Calculated results with some random noise added

| crystal | symmetry | system | method | migration barrier (in all three dimensions) [eV] |
|---|---|---|---|---|
| TiO2 | I41/amd | +3 state of Au_int, anatase | approximate r2SCAN | 2.45 |